Machine-learning estimates, not calculations

Calculations on the TiB(101) (Pnma)/Co(10-10) (P63/mmc) interface with ML-predicted r2SCAN+rVV10 yield a work of separation (WoS) of 4.24 J m-2. Calculations on the Ni3C(01-12) (R-3c)/NiSi(001) (Pnma) interface with ML-predicted r2SCAN+rVV10 yield a work of separation (WoS) of 4.18 J m-2. With ML-predicted r2SCAN+rVV10, we obtain for the CoSn(0001) (P6/mmm)/ZrSi2(010) (Cmcm) interface a work of separation (WoS) of 4.28 J m-2. Calculations on Pnnm RuP2(001) on R-3c Fe2O3(0001) with ML-predicted r2SCAN+rVV10 yield a work of separation (WoS) of 1.72 J m-2.